Estimated by a model fitted to DFT

Compound & Case & Method & Pairing energy ((La_Hf-Te_O)^{5+} formed from La_Hf^{-} + Te_O^{6+}, isolated defects minus complex) [eV] \\
\hline
m-HfO2 & La_Hf–Te_O complex & ML-estimated HSE06 hybrid DFT & 1.86 \\